# Learned estimates of DFT results (not simulated directly)

formula; space group; method; resistivity–mean free path product along the best axis [×10⁻¹⁶ Ω m²]
hexagonal Rh4SnC2As; P-6m2; ML-r2SCAN meta-GGA; 12.5
tetragonal ScIr4B4; P42/nmc; ML-r2SCAN meta-GGA; 14.1
trigonal In2Pd2Sn3; P-3m1; ML-r2SCAN meta-GGA; 12.3
orthorhombic TaNb5Rh6; Immm; ML-r2SCAN meta-GGA; 8.7
orthorhombic Hf3ZrCo; Cmmm; ML-r2SCAN meta-GGA; 10.6
rhombohedral Ba10Sc3Ir7O30; R-3m; ML-r2SCAN meta-GGA; 103
orthorhombic Ta2ScZn3; Cmmm; ML-r2SCAN meta-GGA; 13.9
LuGe2; Cmmm; ML-r2SCAN meta-GGA; 11.5
hexagonal Sc3B5Bi; P-6m2; ML-r2SCAN meta-GGA; 11.5
hexagonal Ti3GeC2; P63/mmc; ML-r2SCAN meta-GGA; 13.6
orthorhombic LaVRh; Imma; ML-r2SCAN meta-GGA; 14.3
CaGa2; Imma; ML-r2SCAN meta-GGA; 23.2